Q: What does ML-r²SCAN+rVV10 with HSE06 band edges give for CrO2(110) on top of cubic ZrO2(111) (remark: this method failed a lab check)?
A: The electron barrier is 3.38 eV.

Task: estimate the ML-r²SCAN+rVV10 with HSE06 band edges result for BaPd(010) on top of hexagonal MoTe2(0001) (remark: this method failed a lab check).
Answer: electron barrier 0.22 eV

Q: What does ML-r²SCAN+rVV10 with HSE06 band edges give for FeCo(110) on top of InGaO3(0001) (remark: this method failed a lab check)?
A: The electron barrier is 0.07 eV.

Q: What does ML-r²SCAN+rVV10 with HSE06 band edges give for Ti3B4(001) on top of AlGa3N4(010) [wurtzite (11-20)] (remark: this method failed a lab check)?
A: The electron barrier is 1.21 eV.

Q: What does ML-r²SCAN+rVV10 with HSE06 band edges give for Pt(110) on top of Si3Ge(210) [diamond structure (310)] (remark: this method failed a lab check)?
A: The electron barrier is 0.53 eV.

Q: What does ML-r²SCAN+rVV10 with HSE06 band edges give for FePd(100) on top of BaMg2Sb2(10-11), coincidence cell 3 (remark: this method failed a lab check)?
A: The electron barrier is 0.35 eV.

Q: What does ML-r²SCAN+rVV10 with HSE06 band edges give for Fe(110) on top of Si3Ge(112) [diamond structure (110)] (remark: this method failed a lab check)?
A: The electron barrier is 0.36 eV.

Task: estimate the ML-r²SCAN+rVV10 with HSE06 band edges result for LaS(100) on top of YScO3(001) (remark: this method failed a lab check).
Answer: electron barrier 2.08 eV

Q: What does ML-r²SCAN+rVV10 with HSE06 band edges give for MgCu2(110) on top of Se(10-10) (remark: this method failed a lab check)?
A: The electron barrier is 0.96 eV.

Task: estimate the ML-r²SCAN+rVV10 with HSE06 band edges result for P6/mmm YCo5(11-21) on P3121 GeO2(10-11) (remark: this method failed a lab check).
Answer: electron barrier 0.42 eV

Q: What does ML-r²SCAN+rVV10 with HSE06 band edges give for Ti2AlC(0001) on top of Ca2Al2O5(110) (remark: this method failed a lab check)?
A: The electron barrier is 1.71 eV.

Q: What does ML-r²SCAN+rVV10 with HSE06 band edges give for IrSi(101) on top of Nb2O5(100) (remark: this method failed a lab check)?
A: The electron barrier is 0.37 eV.